formula; theory; remark; effective workfunction Φ_eff [eV]
film of crystalline Ta3TiN4 on amorphous HfO2; ML-r2SCAN; "a learned potential made the glass; this method failed a lab check"; 4.7
film of ReZr on amorphous ZrO2; ML-r2SCAN; "a learned potential made the glass; this method failed a lab check"; 3.7
film of CdAu on amorphous ZrO2; ML-r2SCAN; "a learned potential made the glass; this method failed a lab check"; 4.1
film of crystalline Ru3Al on amorphous Al2O3, interfacial oxygen 4.5 nm⁻²; ML-r2SCAN; "a learned potential made the glass; this method failed a lab check"; 5.0
film of crystalline Pd3HfN4 on amorphous ZrO2; ML-r2SCAN; "a learned potential made the glass; this method failed a lab check"; 4.2
Ru3Cu on amorphous Al2O3 with 2 O/nm² between them; ML-r2SCAN; "a learned potential made the glass; this method failed a lab check"; 4.8
Sc3Ni on amorphous HfO2; ML-r2SCAN; "a learned potential made the glass; this method failed a lab check"; 3.3
film of crystalline NiTi on amorphous HfSiO4, interfacial oxygen 7 nm⁻²; ML-r2SCAN; "a learned potential made the glass; this method failed a lab check"; 4.3
film of crystalline NiCoN2 on amorphous HfO2; ML-r2SCAN; "a learned potential made the glass; this method failed a lab check"; 4.5
film of Ir3Ni on amorphous HfO2; ML-r2SCAN; "a learned potential made the glass; this method failed a lab check"; 4.7
film of Sc3Al on amorphous HfO2; ML-r2SCAN; "a learned potential made the glass; this method failed a lab check"; 3.4
film of largely disordered Y3La on amorphous ZrO2; ML-r2SCAN; "a learned potential made the glass; this method failed a lab check"; 3.5